Predictions of a model fitted to DFT for known or invented materials (not first-principles results)

Q: What does ML-r²SCAN give for a (33-1) slab of CuAlTeSe (Cc)?
A: The r²SCAN adsorption energy of H₂O is -1.17 eV.

Task: estimate the ML-RPBE result for a (1-10) slab of Sc₁₂Sb₃Te₂As₁₂ (P1).
Answer: *OOH adsorption energy ΔE from RPBE 2.64 eV

Q: What does ML-r²SCAN give for a (101) slab of Mg₃Ni₄Ge₄ (Immm)?
A: The energy of chlorine adsorption with the regularized-restored SCAN (r²SCAN) functional is -1.94 eV.

Task: estimate the ML-RPBE result for a (511) slab of MnFe (Cmmm).
Answer: H adsorption energy (RPBE) -0.65 eV

Q: What does ML-RPBE give for a (31-1) slab of Sc₂Ga₂N₃ (C2/m)?
A: The H adsorption energy (RPBE) is -0.41 eV.

Q: What does ML-r²SCAN give for a (10-11) slab of Sr₃NiGeS₆ (R-3c)?
A: The energy of oxygen adsorption with the regularized-restored SCAN (r²SCAN) functional is 1.04 eV.

Q: What does an ML model of the study of adsorption in HSE06 (starting from r²SCAN's structures) give for the (001) surface of Ti2PbGe3 (Amm2)?
A: The HSE06 adsorption energy of HCOO is -0.80 eV.

Q: What does an ML model of the study of adsorption in HSE06+D4 (starting from r²SCAN's structures) give for the (0001) surface of RuAg2 (P-3m1)?
A: The energy of adsorption of oxygen from D4-corrected HSE06 is 2.38 eV.

Q: What does ML-r²SCAN give for the (110) surface of ThB12 (Fm-3m)?
A: The energy of hydrogen adsorption with the regularized-restored SCAN (r²SCAN) functional is -0.87 eV.

Task: estimate the ML model of the study of adsorption in HSE06 (starting from r²SCAN's structures) result for a (001) slab of ZrTaSe (P4/nmm).
Answer: HSE06 adsorption energy of CO -0.15 eV

Q: What does an ML model of the study of adsorption in HSE06 (starting from r²SCAN's structures) give for the (101) surface of LaMgIn2 (Pmma)?
A: The hydrogen adsorption energy calculated with the HSE06 hybrid functional is -0.46 eV.

Task: estimate the ML-RPBE result for a (001) slab of NbPdRhSe₂S₃ (I4/mmm).
Answer: *OOH adsorption energy ΔE from RPBE 4.44 eV

Task: estimate the ML model of the study of adsorption in HSE06 (starting from r²SCAN+rVV10's structures) result for a (110) slab of Ag₂HgGeS₄ (I-4).
Answer: sulfur adsorption energy calculated with the HSE06 hybrid functional 0.56 eV

Task: estimate the ML-RPBE result for a (321) slab of NaCu₇In₈S₁₆ (I-4).
Answer: *OOH adsorption energy ΔE from RPBE 3.59 eV

Task: estimate the ML-r²SCAN result for a (201) slab of Mg₂Cu₂In (P4/mbm).
Answer: energy of oxygen adsorption with the regularized-restored SCAN (r²SCAN) functional -1.11 eV

Task: estimate the ML model of the study of adsorption in HSE06 (starting from r²SCAN's structures) result for the (11-20) surface of Hf5Ge3P (P63/mcm).
Answer: hydrogen adsorption energy calculated with the HSE06 hybrid functional -1.15 eV

Q: What does an ML model of the study of adsorption in HSE06+D4 (starting from r²SCAN's structures) give for the (10-12) surface of Li2PuN2 (P-3m1)?
A: The E_ads of OH (HSE06+D4) is -0.91 eV.

Q: What does ML-RPBE give for the (116) surface of Ba2Cu3P3 (Immm)?
A: The H adsorption energy (RPBE) is -0.36 eV.

Task: estimate the ML-r²SCAN result for a (010) slab of Y₄AgC₂ (Cmcm).
Answer: energy of oxygen adsorption with the regularized-restored SCAN (r²SCAN) functional -3.31 eV

Q: What does an ML model of the study of adsorption in HSE06 (starting from r²SCAN's structures) give for a (001) slab of Sr₈Pd₂P (C2/m)?
A: The nitrogen adsorption energy calculated with the HSE06 hybrid functional is -0.66 eV.

Task: estimate the ML model of the study of adsorption in HSE06+D4 (starting from r²SCAN's structures) result for a (110) slab of MgPd₂In (Fm-3m).
Answer: energy of adsorption of sulfur from D4-corrected HSE06 -1.41 eV

Q: What does ML-RPBE give for a (100) slab of Ga₂CrIr₅B₂ (P4/mbm)?
A: The N adsorption energy (RPBE) is -0.26 eV.

Task: estimate the ML model of the study of adsorption in HSE06+D4 (starting from r²SCAN's structures) result for a (10-11) slab of Tm₂SnAl₃ (R-3m).
Answer: E_ads of OH (HSE06+D4) -1.92 eV

Task: estimate the ML model of the study of adsorption in HSE06+D4 (starting from r²SCAN's structures) result for the (001) surface of Ca2Zr3Co2 (Pmma).
Answer: E_ads of CO (HSE06+D4) -1.94 eV